| crystal | method | remark | result |
|---|---|---|---|
| amorphous Sb89Sr11 oxynitride with 17% N | ML-DFT (r2SCAN) | a learned potential made the glass | predicted band gap including tail states 2.2 eV |
| amorphous Si41Y33Mg26 oxide | ML-DFT (r2SCAN) | a learned potential made the glass | predicted band gap including tail states 4.5 eV |
| amorphous Ge3As2 | ML-r2SCAN+D3 | a learned potential made the glass | predicted Eg (without band tails) 1.3 eV |
| amorphous germanium-arsenic-selenium-sulfur (10 at.% Ge, 37 at.% As, 24 at.% Se and 29 at.% S) | ML-r2SCAN+D3 | a learned potential made the glass | predicted Eg (without band tails) 1.9 eV |
| amorphous Te28.6Al6.1Ti1.4O53N10.9 | ML-hybrid DFT (HSE06) | a learned potential made the glass | predicted band gap including tail states 3.0 eV |
| amorphous Si21.5Sr13.4Sc3.5O61.6 | ML-DFT (r2SCAN) | a learned potential made the glass | predicted band gap including tail states 4.4 eV |
| amorphous germanium-silicon-antimony-tellurium-sulfur (16 at.% Ge, 24 at.% Si, 8 at.% Sb, 31 at.% Te and 21 at.% S) | ML-hybrid DFT (HSE06) | a learned potential made the glass | predicted Eg (without band tails) 1.8 eV |
| amorphous Si30.7La4.1Ta2.6O39.4N23.1 | ML-DFT (r2SCAN) | a learned potential made the glass | predicted band gap including tail states 2.8 eV |